Approximate values from a learned model for possibly hypothetical materials (not simulated directly)

We ran ML-r2SCAN+rVV10 with HSE06 band edges on β-W(110)/GeF2(011) (remark: this method failed a lab check) and found that its electron barrier is 2.56 eV. When Sr2CrSnMo2O12 in P4/mmm is calculated with ML-r2SCAN+U, the estimated band gap is 0.74 eV. When CaCdBe(SO4)F4 in Amm2 is calculated with ML-r2SCAN, the shear modulus is 30.0 GPa. When KCuNb4P2Te20 in P1 is calculated with ML-HSEsol, the estimated band gap is 0.79 eV. When RbAsS2 in P21/c is calculated with ML-r2SCAN+rVV10, the bulk modulus is 17.3 GPa. We ran ML-r2SCAN on a dilute In solute in Fe in Im-3m and found that its heat of solution from its element is 1.20 eV. When non-crystalline Se42As31S27 is calculated with ML-HSE06 (remark: a learned potential made the glass), the estimated gap without tail states is 2.35 eV. We ran ML-r2SCAN+rVV10 on CrSb2S4Cl (20-1) in C2/m (from the bulk band edges) and found that its ionization energy is 5.80 eV. When the Pb(001)–NbN(110) interface is calculated with ML-r2SCAN+rVV10 (remark: this method failed a lab check), the work of separation is 1.61 J/m². We ran ML-r2SCAN on MgTa4Ru5 in P312 and found that its bulk modulus is 236 GPa. We ran ML-r2SCAN on RbEuCr2O8 (20-1) in C2/m (from the bulk band edges) and found that its ionization energy is 7.11 eV. When NdPt2(110)/GaBO3(10-14) is calculated with ML-r2SCAN+rVV10 with HSE06 band edges (remark: this method failed a lab check; 4f levels left out), the electron barrier is 1.93 eV. When non-crystalline Al2O3-Sc2O3-SiO2 (21.4 mol% Sc2O3 and 5.8 mol% SiO2, balance Al2O3) is calculated with ML-r2SCAN (remark: a learned potential made the glass), the formation energy is -3.23 eV/atom. We ran ML-HSE06+SOC on the In0.9375Ga0.0625As0.3125P0.6875/AlAs heterojunction (substrate: AlAs(001)) (remark: this method failed a lab check) and found that its hole barrier from the first layer into the second is 0.46 eV. We ran ML-HSE06 on BaRuO4 in P21/c and found that its electronic permittivity is 3.57. When non-crystalline SiO2-Al2O3-Y2O3 (19.4 mol% Al2O3 and 5.6 mol% Y2O3, balance SiO2) is calculated with ML-HSE06 (remark: a learned potential made the glass), the estimated gap with tail states is 5.82 eV.